compound	space group	system	theory	remark	result
CrS₄ScZn (401) surface	P2₁3	from the bulk band edges	ML-HSE06 hybrid DFT	-	ionization energy 6.78 eV
BiAlxSc1−xO3 (x = 0.5)/SrTiO3 interface grown on LaLu0.75Y0.25O3(001)	-	-	an ML model of a dielectric-dependent hybrid with spin–orbit coupling	this method failed a lab check	conduction band offset Ec(SrTiO₃) − Ec(BiAl₀.₅Sc₀.₅O₃) -0.13 eV
La₂Ni₂Zn	C2/c	-	ML-r2SCAN meta-GGA	-	bare plasma frequency ωpl 2.63 eV
Cr₂Ge₂HfO₁₄Os₂	R3c	-	ML-r2SCAN, quasi-harmonic to first order	-	mean linear thermal expansion coefficient at room temperature from r2SCAN 4.3 ppm/°C
amorphous Ta₂O₅-SiO₂ (molar ratio 70.9:29.1)	-	-	ML-r2SCAN+rVV10	a learned potential made the glass	ρ 6.58 g cm⁻³
O₁₆ReZr₇	P1	-	ML-r2SCAN meta-GGA	-	G 94 GPa
Al₆Au₂₀Mg₃ (331) surface	F4̄3m	-	ML-BEEF-vdW, on RPBE's structures	-	H adsorption energy (BEEF-vdW) 0.04 eV
AsHgNaS₄	I4̄	-	ML-HSE06 hybrid DFT	-	predicted E_gap 2.80 eV
Mg2TiRh4In	P4/mmm	-	ML-r2SCAN meta-GGA	-	bare plasma frequency ωpl 4.00 eV
Ag₂AuO₄Rh	Pmn2₁	-	ML-HSE06 hybrid DFT	-	predicted E_gap 1.40 eV
Nb₃O₂₄P₆Sc	R3	-	ML-HSE06 hybrid DFT	-	optical permittivity ε_opt 3.06
trigonal SiO₂(101̄0)/tetragonal Cu₂CdGeSe₄(001) interface	-	-	ML-r2SCAN+rVV10	this method failed a lab check	separation work 1.12 J/m^2
YNi on CdTe(001)	-	-	ML-r2SCAN with HSE06 band edges	this method failed a lab check	electron injection barrier 0.08 eV
sodium monosulfide (Na₂S)	Fm3̄m	Naᵢ center, in the growth that favours it most	ML-r2SCAN with HSE06 band edges	further charges may be stable	formation energy (EF = Eg/2) -0.64 eV
amorphous Te₆₁Ge₃₉	-	-	an ML model of a learned potential	-	ρ 5.41 g cm⁻³
CMo₂Sn₂Th (001) surface	P4/mmm	-	ML-r2SCAN meta-GGA	-	work function φ 3.17 eV
CGa₂Ti₆	P4/mmm	-	ML-r2SCAN meta-GGA	-	E_f -0.51 eV per atom
bismuth oxysulphide (Bi₂O₂S)	C2/m	(S_O + O_S) defect complex, charge: 0	ML-r2SCAN meta-GGA	-	energy cost of swapping two nearby atoms 2.57 eV
Br₄H₂KMg₂Na (100) surface	P1̄	-	ML-r2SCAN+rVV10	-	γ_surf 0.26 J/m^2
amorphous Si66Y22Al12 oxide	-	-	ML-HSE06 hybrid DFT	a learned potential made the glass	predicted bandgap with tail states 5.86 eV
Mg₂P₂Zn	P3m1	-	ML-r2SCAN meta-GGA	-	static dielectric constant 23.1
CuS₂Tb	P2₁/c	Hᵢ center	an ML model of the study of a defect (r2SCAN+rVV10, against HSE06's band edges)	further charges may be stable	E_form (mid-gap Fermi level, growth conditions favoring the defect) 1.81 eV
indium metal (In)	P6₃/mmc	dilute limit of Ga doping	ML-r2SCAN meta-GGA	-	dissolution energy from the elemental solute 0.41 eV
InAs₁₋ₓPₓ (x = 0.5)/InP interface, coherently strained to (001)-oriented GaSb	-	-	ML-HSE06 with spin–orbit coupling	this method failed a lab check	valence band offset Ev(InAs₀.₅P₀.₅) − Ev(InP) 0.12 eV